Surrogate-model predictions for real and hypothetical materials (not calculations)

ML-DFT-r2SCAN predicts that crystalline MoZr on amorphous ZrO2 (remark: a learned potential made the glass; this method failed a lab check) has an EWF of 3.6 eV.
ML-HSE06 + spin-orbit coupling predicts that Zn0.5Cd0.5Se/Al0.3125Ga0.6875Sb on InP(001) (remark: this method failed a lab check) has a VBO (Zn0.5Cd0.5Se − Al0.3125Ga0.6875Sb) of -1.6 eV.
ML-DFT-r2SCAN predicts that Ni5Zn4Al (P4/mmm) has a predicted E_gap of 0.0 eV.
ML-HSE06 + spin-orbit coupling gives an In0.125Ga0.875Sb/Al0.6875Ga0.3125Sb heterostructure on InAs(001) (remark: this method failed a lab check) a CBO (Al0.6875Ga0.3125Sb − In0.125Ga0.875Sb) of 0.5 eV.
ML-r²SCAN+rVV10 gives HgZn2Te3 (Cc, #9) (temperature: 300 K) a lattice contribution to thermal conductivity in the isotopically pure limit of 1.7 W/(m K).
ML-DFT-r2SCAN gives the (001) surface plane of Ni2BeSiTeSe3 (Cm, #8) an E_surf of 0.3 J/m2.
ML-r²SCAN+rVV10 predicts that melt-quenched amorphous Zn0.41Sn0.26Al0.17Si0.16O1.5 (remark: a learned potential made the glass) has a mass density (ρ) of 5.0 g/cc.
ML-DFT-r2SCAN predicts that melt-quenched amorphous Si0.78Sr0.13Mg0.09Ox (remark: a learned potential made the glass) has a formation energy of -3.0 eV per atom.
ML-DFT-r2SCAN gives TiTa2W8 (C2/m, #12) a compression modulus of 276 GPa.
ML-DFT-HSE06 predicts that Ca vacancy in SrCaCdP2 (Cmc21) (remark: further charges may be stable) has a charge-state transition level (1+/0) referenced to the VBM of 0.2 eV.
ML-r²SCAN+rVV10 predicts that the TaNi2Te3 homobilayer (remark: this method failed a lab check) has a W_sep of 0.35 J/m2.
ML-r²SCAN+U+rVV10 predicts that CoSnF6·6H2O (R-3, #148) has a CBM effective mass of 0.7 m_0.
ML-DFT-r2SCAN predicts that TlAg16Al15Se24S8 (P1) has a hole mass of 2.0 m_0.
ML-DFT-r2SCAN predicts that the a-SiO2/a-HfO2 interface with Ti–Na oxide interlayer (cation ratio 75:25) (remark: a learned potential made the glass; this method failed a lab check; the HfO2 is largely crystalline) has a ΔVT of -0.60 V.
ML-DFT-r2SCAN predicts that a-Ni0.61Co0.19Mo0.11Nb0.09 (remark: a learned potential made the glass; the modulus is about 15% above a fully relaxed glass's) has a modulus of elasticity of 144 GPa.
ML-r²SCAN+rVV10 with HSE06 band edges gives P4/nmm SnO(001) on Fd-3m ZnGa2O4(100) a VBO (SnO − ZnGa2O4) of 3.8 eV.
ML-r²SCAN with HSE06 band edges gives a substitutional Al impurity at the Ti site in HfTiO4 (I4_1/a, #88) (remark: further charges may be stable) a charge-state transition level (1+/0) referenced to the VBM of 0.8 eV.
ML-r²SCAN+D3 gives amorphous Ga32Si9S53Te6 (remark: a learned potential made the glass) a predicted band gap excluding tail states of 2.2 eV.
ML-DFT-r2SCAN gives KSrBe2(BO3)2F (P63/m) a hole mass of 3 m_0.
ML-DFT-HSE06 gives a vacant Zn site in Ca2CdZnAs2S (R3m, #160) (remark: further charges may be stable) a charge-state transition level (0/1-) referenced to the VBM of 0.0 eV.
ML-r²SCAN+rVV10 gives Mo-ended rhombohedral MoB2-structured molybdenum diboride (0001) covered by aluminum (001) (remark: this method failed a lab check) an ideal work of separation of 4.2 J/m2.
ML-r²SCAN+rVV10 with HSE06 band edges gives Co on Cu's site in CuSbS3 (R-3) (in the growth that favours it most) (remark: further charges may be stable) a formation energy for EF in the middle of the band gap of 0.1 eV.
ML-DFT-r2SCAN predicts that CeAuAl2 (Cmcm, #63) has a plasma energy of 2.7 eV.
ML-r²SCAN+rVV10 gives melt-quenched amorphous Ta0.47Ti0.45Pb0.08O2.16 (remark: a learned potential made the glass) a formation energy of -3.1 eV per atom.